Estimated by a model fitted to DFT

Compound; Space group; Case; Theory; Energy lowering upon pairing, C_O(+4) + Fe_Ga(0) → C_O–Fe_Ga(+4) [eV]
beta-Ga2O3; C2/m; C_O-Fe_Ga complex; ML-predicted HSE06; -0.02